Estimates for ideal, clean interfaces

Crystal	Functional	Remark	Result
ErMg (111) [Pm-3m]/ZrSi (010) [Cmcm] stack	ML-predicted r2SCAN+rVV10	-	work of separation (WoS) 2.6 J/m2
NbRu (110) [P4/mmm]/NbFeSb (100) [F-43m] stack	ML-predicted r2SCAN+rVV10	this method failed a lab check: work of separation	work of separation (WoS) 3.8 J/m2
I222 Ag2BaSnS4(010) on P4/nmm AgLaOS(001)	ML-predicted r2SCAN+rVV10	-	work of separation (WoS) 0.7 J/m2
Pm-3m ScPt(110) on F-43m ZnS(110)	ML-predicted r2SCAN+rVV10	this method failed a lab check: work of separation	work of separation (WoS) 1.3 J/m2
LaPt2 (110) [Fd-3m]/NiAl (110) [Pm-3m] stack	ML-predicted r2SCAN+rVV10	-	work of separation (WoS) 3 J/m2
Hf5Si3 (10-10) [P63/mcm]/Co2FeAl (110) [Fm-3m] stack	ML-predicted r2SCAN+rVV10	-	work of separation (WoS) 4.3 J/m2
Ni3Ge (111) [Pm-3m]/SnSe2 (0001) [P-3m1] stack	ML-predicted r2SCAN+rVV10	this method failed a lab check: work of separation	work of separation (WoS) 1.5 J/m2
Fm-3m LaSb(100) on P4/mmm BaNb4O6(001)	ML-predicted r2SCAN+rVV10	-	work of separation (WoS) 0.9 J/m2
MgV2O6 (001) [C2/m]/SiGe (110) [F-43m] stack	ML-predicted r2SCAN+rVV10	-	work of separation (WoS) 0.8 J/m2
ZnPdF6 (0001) [R-3]/PtS2 (0001) [P-3m1] stack	ML-predicted r2SCAN+rVV10	-	work of separation (WoS) 0.3 J/m2
CuS2 (100) [Pa-3]/ScSe (100) [Fm-3m] stack	ML-predicted r2SCAN+rVV10	-	work of separation (WoS) 2 J/m2
PtCoO2 (0001) [R-3m]/Ni2Si (100) [Pnma] stack	ML-predicted r2SCAN+rVV10	-	work of separation (WoS) 5.3 J/m2
Cu (001) on MoB2 (10−14) (rhombohedral MoB2 structure)	ML-predicted r2SCAN+rVV10	this method has passed no lab check, and failed one on pairs that react	interfacial cleavage energy 3.2 J/m2
Mo2C (101) [Pbcn]/Ba3V2O8 (01-15) [R-3m] stack	ML-predicted r2SCAN+rVV10	this method failed a lab check: work of separation	work of separation (WoS) 1.6 J/m2
CdO (100) [Fm-3m]/MgO (100) [Fm-3m] stack	ML-predicted r2SCAN+rVV10	-	work of separation (WoS) 0.8 J/m2
C (0001) [P63/mmc]/CaMoO4 (001) [I41/a] stack	ML-predicted r2SCAN+rVV10	this method failed a lab check: work of separation	work of separation (WoS) 0.3 J/m2